# Properties predicted by machine learning for known or invented materials

formula, space group, system, method, remark, result
monoclinic boron monosulfide, "C2/m, #12", -, ML-hybrid DFT (HSE06), -, ε_inf 5.7
Sc2TiS4, C2/m, -, ML-hybrid DFT (HSE06), -, ΔHf -2.0 eV atom⁻¹
tetragonal Al4GeSb2Te, "I-42m, #121", -, ML-hybrid DFT (HSE06), -, ΔHf -0.3 eV atom⁻¹
amorphous Ge0.47Ir0.43Ti0.1, -, -, ML-DFT (r2SCAN), a learned potential made the glass; the modulus is about 15% above a fully relaxed glass's, E 110 GPa
P2S5, Cc, O on P's site, ML-hybrid DFT (HSE06), further charges may be stable, (+/0) level relative to the valence band maximum 1.0 eV
trigonal SrGeTeO6, "P312, #149", "F_{O} defect, at the chemical potential limit most favorable to the defect", ML-r2SCAN with HSE06 band edges, further charges may be stable, defect formation energy with EF halfway between the VBM and CBM 0.6 eV
ZrIr2 on AlGaN2(0001), -, -, ML-r2SCAN with HSE06 band edges, this method failed a lab check, Schottky barrier Φn 1.6 eV
monoclinic Na4Ce2AlGaF16, "C2/m, #12", -, ML-DFT (r2SCAN), -, hole mass 48 m₀
triclinic Ba3Ag2Fe2Te5Se2, "P-1, #2", -, ML-hybrid DFT (HSE06), -, estimated band gap Eg 1.2 eV
monoclinic Mg4TaNbN6, "Pm, #6", -, ML-r2SCANh, without LO-TO splitting, highest optical phonon frequency at Γ 797 1/cm
Ru, P63/mmc, dilute Ti solute, ML-DFT (r2SCAN), -, solution energy E_sol (elemental solute reference) -1.1 eV
CaHfTe3, Pnma, -, ML-r2SCAN+rVV10, -, estimated band gap Eg 0.3 eV
orthorhombic SrSnN2, "Pna21, #33", Sn_{Sr} defect, ML-r2SCAN with HSE06 band edges, further charges may be stable, (+/0) level relative to the valence band maximum 1.3 eV
orthorhombic cesium tetragermanate, "P212121, #19", -, ML-r2SCAN0, -, ΔHf -1.9 eV atom⁻¹
amorphous silicon yttrium aluminum oxynitride (Si0.52Y0.3Al0.18O1.324N0.291), -, -, ML-r2SCAN+rVV10, a learned potential made the glass, energy of formation ΔEf -2.9 eV atom⁻¹
Ag2BaSnSe4(001) (I222)/BaTiO3(110) (P4mm) junction, -, -, ML-r2SCAN+rVV10 with HSE06 band edges, -, VBM of Ag2BaSnSe4 relative to BaTiO3 2.8 eV
amorphous Hf70La30 oxynitride with 87% N, -, -, ML-r2SCAN+rVV10, a learned potential made the glass, energy of formation ΔEf -2.0 eV atom⁻¹
trigonal LiTlRhF6, "P312, #149", -, ML-DFT (r2SCAN), -, average electron effective mass 15 m₀
Pt2Si(112) (I4/mmm) contact on RuGe(110) (P213), -, -, ML-r2SCAN+rVV10 with HSE06 band edges, this method failed a lab check, Schottky barrier Φn 0.4 eV
amorphous Co70Cu16Sc14 alloy, -, -, ML-DFT (r2SCAN), a learned potential made the glass; the modulus is about 15% above a fully relaxed glass's, E 121 GPa
amorphous SiO2/HfO2 interface modified by an oxide layer of 75 at.% B and 25 at.% Pr on a cation basis, -, -, ML-DFT (r2SCAN), a learned potential made the glass; this method failed a lab check; the HfO2 is largely crystalline, threshold voltage shift -0.33 V
orthorhombic BeGa2GeN4, "Aea2, #41", -, ML-hybrid DFT (HSE06), -, estimated band gap Eg 4.0 eV
triclinic C4H10N4Na2O7, "P-1, #2", -, ML-r2SCAN+rVV10, -, bulk modulus B 22 GPa
Fe2MgZn4, I4/mmm, -, ML-DFT (r2SCAN), -, estimated band gap Eg 0.0 eV